| formula | functional | remark | electron barrier [eV] |
|---|---|---|---|
| Zn<sub>0.6</sub>Zr<sub>0.4</sub>O<sub>0.85</sub>N<sub>0.37</sub> on top of GaN | ML-r2SCAN with hybrid band edges | a learned potential made the glass; this method failed a lab check | 0.37 |